Machine-learning estimates, not calculations

formula & method & work of separation [J/m²] \\
\hline
InSe(0001) (P-6m2) deposited on KYS$_2$(0001) & estimated r2SCAN+rVV10 & 0.22 \\
Ni(111) deposited on CuTe(001) & estimated r2SCAN+rVV10 & 1.39 \\